Values estimated by a neural network for possibly hypothetical materials.

[ML-HSE06 with spin–orbit coupling] Al0.25Ga0.75N/In0.1875Al0.8125N (substrate: AlN(10−10)) (remark: this method failed a lab check): barrier height for holes going from the first layer to the second layer = 0.11 eV
[ML-r2SCAN] Pa2Si [P6222, no. 180]: estimated bandgap = 0.00 eV
[ML-r2SCAN] CsNaSiSe3 [P-4m2, no. 115], neutral V_Se defect, selenium chemical potential at its upper limit: E_f = 2.18 eV
[ML-r2SCAN] TiPdPt2Ga2 [P-3m1, no. 164]: estimated bandgap = 0.00 eV
[ML-r2SCAN] Co15Sc16Sb [Cm]: bulk elastic modulus = 94 GPa
[ML-r2SCAN] Ca3Ni7B2 [R-3m, no. 166], (0001)-oriented surface: work function φ = 2.64 eV
[ML-HSE06] Zn2SnSiP4 [I-4, no. 82], Pr_Sn defect (remark: further charges may be stable; 4f levels left out): transition level ε(0/-1) measured from the VBM = 0.18 eV
[ML-r2SCAN, quasi-harmonic to first order] SrSc2Ga3Pd2Au4 [R-3m]: r²SCAN orientation-averaged coefficient of linear thermal expansion at 300 K = 15.6 ×10⁻⁶ K⁻¹
[ML-r2SCAN with HSE06's shift] a-Si0.93Al0.07O0.98N0.66 (remark: a learned potential made the glass; this method failed a lab check): estimated Tauc gap = 5.37 eV
[ML-r2SCAN] CrIr/a-SiO2 (remark: a learned potential made the glass; this method failed a lab check): effective work function of the metal on the dielectric = 4.48 eV
[ML-r2SCAN] In in the Ni matrix (T = 450 K): Gibbs energy of GB segregation = -0.74 eV
[ML-r2SCAN with HSE06 band edges] Cu6Zn3As4S12 [R3], interstitial H, in the growth that favours it most (remark: further charges may be stable): defect formation energy at mid-gap = 1.52 eV